| compound | space group | functional | G-modulus [GPa] |
|---|---|---|---|
| Ca2In7Ag7Bi8Au2 | I4/mmm | ML-r²SCAN+rVV10 | 15.9 |
| SiBr4O | P1 | ML-r²SCAN+rVV10 | 4.12 |